# Properties predicted by machine learning for materials that may not exist

Q: What does ML-r2SCAN+rVV10 give for HgAs6S10 (space group P-3) (at 300 K)?
A: The isotopically pure lattice thermal conductivity is 0.89 W/(m K).

Task: estimate the ML-r2SCAN+rVV10 result for Sr3LaAsSe3 (space group Pma2) (T = 300 K).
Answer: isotopically pure lattice thermal conductivity 5.2 W/(m K)

Q: What does ML-r²SCAN give for CaAl2InAg2BS8 (space group P2_1/c)?
A: The mean lattice thermal conductivity with one isotope of each element at 300 K by the Boltzmann equation in r2SCAN is 0.58 W/(m K).

Q: What does ML-r²SCAN give for MnTiVS4 (space group Cm) (T = 300 K)?
A: The isotopically pure lattice thermal conductivity is 4.4 W/(m K).

Q: What does ML-r2SCAN+rVV10 give for PrP2Se6 (space group R3) (at 300 K)?
A: The isotopically pure lattice thermal conductivity is 0.74 W/(m K).

Task: estimate the ML-r2SCAN+rVV10 result for RbSmHgSe3 (space group Cmcm) (T = 300 K).
Answer: isotopically pure lattice thermal conductivity 0.86 W/(m K)

Task: estimate the ML-r²SCAN result for Si2Mo3Pd3O16 (space group C2/m) (temperature: 300).
Answer: mean lattice thermal conductivity with one isotope of each element at 300 K by the Boltzmann equation in r2SCAN 4.4 W/(m K)

Q: What does ML-r²SCAN give for Cs3ReN3 (space group P21/c) (temperature: 300)?
A: The mean lattice thermal conductivity with one isotope of each element at 300 K by the Boltzmann equation in r2SCAN is 0.62 W/(m K).